A machine-learned model estimated all of the following values to approximate the stated functional; they are not calculations or measurements. Some random noise has been added.

Based on ML-estimated HSE06, the pair binding energy (neutral charge states, negative if unbound) for a single Fe interstitial in the first coordination shell of Fe occupying one Mg site in MgO (Fm-3m) is estimated at 2.6 eV.
System: a vacancy decorated with one Be and three In on adjacent substitutional sites in Si; functional: ML-estimated HSE06; overall cluster binding energy (all species neutral, positive when more stable than the fully separated parts): about 6.8 eV.
ML-estimated HSE06 predicts the binding energy (energy released when two neutral defects form a neutral pair) for one Mo atom in an interstitial position as a nearest neighbour of the B interstitial in Cu2O (Pn-3m) to be 2.28 eV.
For the interface segregation energy for the Au interstitial at the interface between alpha-FeSi2 (tetragonal) and Si(001) (remark: an idealized interface), the ML-estimated r2SCAN value is -2.4 eV.
According to ML-estimated r2SCAN, the segregation energy (dopant energy at the best interface site minus that inside the semiconductor) for Se on a host lattice site placed at the Ta5B6 (relaxed from COD 1511648)-on-Si(110) interface (remark: an idealized interface) equals -2.0 eV.
Estimated segregation energy (minimum dopant energy over interface sites minus its energy within the semiconductor) for a single Fe interstitial at the Si(111) face beneath a layer of LaCu2 (remark: an idealized interface) (ML-estimated r2SCAN): -1.98 eV.
ML-estimated r2SCAN+rVV10 work of separation for the Ru(0001)/YVO4(100) (zircon structure) stack with a sheet density of 1.1e15 Si atoms per cm² between the layers (remark: this method failed a lab check: a work of adhesion's change between two substrates): about 1.16 J/m2.
For the work of separation for Ag(111) on Al2O3(0001) (corundum structure) with S at a dose of 5.8e14 cm^-2 trapped beneath the film (remark: this method failed a lab check: a work of adhesion's change between two substrates), the ML-estimated r2SCAN+rVV10 value is 1.04 J/m2.
In the ML-estimated HSE06 description of interstitial Pd paired with the F interstitial at nearest-neighbour distance in SiGe (F-43m), the pair stabilization energy (energy saved by combining two neutral defects into a neutral complex) is about 1.06 eV.
With exchange and correlation described by ML-estimated HSE06, the neutral-state binding energy for the Ru_Si substitutional defect as a nearest neighbour of the S-on-Si substitution in SiGe (F-43m) is 1.6 eV.
For substitutional Fe on the Ge site immediately neighbouring substitutional Fe in Ge (Fd-3m), ML-estimated HSE06 gives the pair stabilization energy (energy saved by combining two neutral defects into a neutral complex) as 1.1 eV.
The ML-estimated r2SCAN prediction for the best-site segregation energy (interface minus semiconductor interior) of the Li (bcc)/Si(111) heterointerface hosting one Ru atom in an interstitial position (remark: an idealized interface) is about -0.99 eV.
If ML-estimated HSE06 is used for the Nb-on-Al substitution with the Bi-on-O substitution as its nearest neighbour in rhombohedral LaAlO3, the resulting defect-pair binding energy (all species neutral, positive for attraction) is about 2.8 eV.
